Throughout this document, values are a machine-learned model's estimates of what the named functional would produce, not calculations or measurements. Some random noise has been added.

With ML-estimated HSE06 hybrid DFT, the binding energy of the complex (neutral pair from neutral constituents, positive = bound) for a vacancy of O next to Re on Si's site in ZrSiO4 (I41/amd) is 3.9 eV.
In ML-estimated HSE06 hybrid DFT, the total neutral-cluster binding energy associated with a complex of one vacancy and two Zn and one Ga on adjoining lattice sites in silicon-I is 5.00 eV.
The ML-estimated r2SCAN meta-GGA value of the separation energy per unit area (after relaxation, impurity kept on the side that minimizes the energy) for the Ir(001)/VN(110) interface with 3.5 atoms/nm² of C (remark: not checked against measurements) is about 2.8 J/m².
The ML-estimated HSE06 hybrid DFT value of the pair binding energy (neutral pair from neutral constituents, > 0 is attractive) for the vacancy-Br pair (VSi–BrSi) in zinc-blende SiGe (an ordered alloy) is 2.37 eV.
The pair binding energy (neutral defects, positive if bound) for a vacancy of O next to F on O's site in hexagonal La2O3 (P-3m1), according to ML-estimated HSE06 hybrid DFT, is 0.0 eV.
If you need the binding energy (positive if they attract) (between neutral defects) for the Mo_Ge–B_Ge pair in α-Ge, ML-estimated HSE06 hybrid DFT gives 0.4 eV.
Modelling $\mathrm{Li_{i}}$–$\mathrm{Mo_{W}}$ in 2H-tungsten(IV) selenide with ML-estimated HSE06 hybrid DFT, one finds that the binding energy E$_{b}$ (isolated defects minus complex) for neutral pair from neutral constituents is 1.2 eV.
Within the ML-estimated r2SCAN+rVV10 approximation, the work of separation after relaxation for a layer of Ir(111) on a substrate of baddeleyite-type ZrO$_{2}$(111) with C at 0.62 monolayer coverage sandwiched between them (remark: this method failed a lab check: a work of adhesion's change between two substrates) takes the value about 1.0 J/m².
Checked the ML-estimated r2SCAN meta-GGA relaxed separation energy per unit area for the Au(111)/B-terminated NbB$_{2}$(0001) stack with S impurities at 3.0e14 cm⁻² between the layers (remark: not checked against measurements) and got 0.48 J/m².
In ML-estimated r2SCAN meta-GGA, the relaxed adhesion energy (work per area to split the interface, minimized over which surface keeps the impurity) associated with the Bi(0001)/Ti$_{2}$N(111) interface with 2.3e14 B atoms per square centimetre (remark: not checked against measurements) is 0.94 J/m².
The value we adopt for the ML-estimated HSE06 hybrid DFT trap binding energy (last interstitial only, all species neutral, positive if trapped) of one H atom in an interstitial position trapped by a monovacancy with four Al substituted in its first shell in diamond cubic Si (Fd-3m) is 1.6 eV.
The pair binding energy (neutral defects, positive if bound) for a pair made of Hf at the Ga position and a missing N atom in wurtzite GaN (P63mc), according to ML-estimated HSE06 hybrid DFT, is 0.9 eV.
Property: work of separation (relaxed, with the impurity staying on whichever surface gives the lower energy); system: La(001) deposited over Mg at 0.60 monolayer coverage on La$_{2}$O$_{3}$(0001) (remark: not checked against measurements); ML-estimated r2SCAN meta-GGA value: 1.2 J/m².
With ML-estimated HSE06 hybrid DFT, the pairing energy for neutral pair from neutral constituents (energy released on pairing) for a complex of a Sc monovacancy and Ag at an interstitial site in cubic Sc2O3 is 7.39 eV.
Entry for Ta(110) bonded to baddeleyite-type HfO$_{2}$(001) with 5.1e14 atoms/cm² of S in between (remark: this method failed a lab check: a work of adhesion's change between two substrates): ML-estimated r2SCAN+rVV10 impurity-modified work of separation = 1.1 J/m².
For the La-N pair (La(Si)–N(i)) in zinc-blende GeSi (F-43m, No. 216, atomically ordered alloy), the association energy (energy cost of separating the pair) for neutral defects at the ML-estimated HSE06 hybrid DFT level of theory is 1.8 eV.
[ML-estimated r2SCAN+rVV10] The relaxed film-substrate work of separation for K(110) on Ta-terminated tungsten carbide-type TaN(0001) with 1.3e15 atoms/cm² of S trapped beneath the film (remark: this method has passed no lab check, and failed one on pairs that react) is 1.1 J/m².
